Estimates, from a fitted model

# ML-estimated atomic volume [Å³]; ML-estimated formation enthalpy [eV/at.]
H5CuN2C4ClO, 11.09 -0.21
CeP2Br2O8, 16.67 -2.22
Ba2Y(AgO2)3, 16.28 -1.96
NbN2, 9.64 -0.73
Nb2B0.21C0.79S, 13.96 -0.90
Ce2Ga8Co, 18.82 -0.51
KO2Au4, 19.68 -0.32
CH7O2N6SCl5, 14.00 -0.17
Cs2Rb0.03Na0.97RhCl6 (P-3m1), 28.0 -1.75
YTmCoSbP5, 18.02 -0.88
Yb6FeSb2, 28.6 -0.64
hexagonal Ba3Ta6Ge4O26 (P-62m, no. 189), 14.40 -2.83
GdGa2Cu, 18.10 -0.55
SrCr2P2O12, 13.48 -2.23
Er2Sc3Se2I10Cl, 35.8 -1.62
CaBe3O4, 9.46 -3.12